Estimated by a model fitted to DFT

When P6222 NbSi2(0001) on Fm-3m Pt(111) is calculated with ML-predicted r2SCAN+rVV10, the separation work is 5.28 J/m2.

We ran ML-predicted r2SCAN+rVV10 on the orthorhombic GeSe (100)/rhombohedral YOF (01-12) interface and found that its separation work is 0.53 J/m2.

We ran ML-predicted r2SCAN+rVV10 on the hexagonal WC (10-11)/orthorhombic BiNbO4 (010) interface (remark: this method failed a lab check: work of separation) and found that its separation work is 1.23 J/m2.

When the pyrite CoS2 (100)/α-Li2O (111) interface is calculated with ML-predicted r2SCAN+rVV10 (remark: this method failed a lab check: work of separation), the separation work is 0.5 J/m2.

We ran ML-predicted r2SCAN+rVV10 on Immm V3B4(001) on P42/mnm TaO2(101) and found that its separation work is 3.85 J/m2.

We ran ML-predicted r2SCAN+rVV10 on the tetragonal CuAu (101)/hexagonal BeO (11-20) interface (remark: this method failed a lab check: work of separation) and found that its separation work is 0.69 J/m2.

When P63/mmc Ti(0001) on P4/nmm NdSF(001) is calculated with ML-predicted r2SCAN+rVV10 (remark: this method failed a lab check: work of separation), the separation work is 2.47 J/m2.

When the α-GaF3 (0001)/orthorhombic BiNbO4 (010) interface is calculated with ML-predicted r2SCAN+rVV10, the separation work is 0.76 J/m2.

When Pm-3m Pd3Sn(100) on P63/mmc Zr3Al3C5(0001) is calculated with ML-predicted r2SCAN+rVV10, the separation work is 4.01 J/m2.

We ran ML-predicted r2SCAN+rVV10 on the antifluorite Rh2P (110)/orthorhombic Hf3AlN (010) interface and found that its separation work is 4.32 J/m2.

We ran ML-predicted r2SCAN+rVV10 on Pnma ZrPtGe(100) on P4/mbm Mo3B2(100) and found that its separation work is 4.13 J/m2.

When the rhombohedral double perovskite Ba2BiSbO6 (01-12)/tetragonal AuI (001) interface is calculated with ML-predicted r2SCAN+rVV10, the separation work is 0.38 J/m2.